# Output of a DFT surrogate for real and hypothetical materials (not simulated directly)

Zn44.4La3.6B3.1O38.2N10.8 glass; ML-r2SCAN+rVV10 (remark: a learned potential made the glass); formation energy -1.49 eV per atom
C:H glass (32 at.% H, ρ = 2.332 g/cm³); ML-r2SCAN+rVV10 (remark: a learned potential made the glass); formation energy 0.30 eV per atom
amorphous Lu62La20Mg11P7 oxide; ML-r2SCAN+rVV10 (remark: a learned potential made the glass); formation energy -3.59 eV per atom
silicon-selenium-sulfur glass (13 at.% Si, 37 at.% Se and 50 at.% S); ML-r2SCAN+rVV10 (remark: a learned potential made the glass); formation energy -0.14 eV per atom
oxygen-hydrogen glass (76 at.% O and 24 at.% H, ρ = 2.654 g/cm³); ML-r2SCAN+rVV10 (remark: a learned potential made the glass); formation energy -0.56 eV per atom
Lu18.6Zr10.6La8.7O62.1 glass; ML-r2SCAN+rVV10 (remark: a learned potential made the glass); formation energy -3.74 eV per atom
Si26.7In8O65.3 glass; ML-r2SCAN+rVV10 (remark: a learned potential made the glass); formation energy -2.67 eV per atom
amorphous Mg61W26Ge13 oxide; ML-r2SCAN+rVV10 (remark: a learned potential made the glass); formation energy -2.53 eV per atom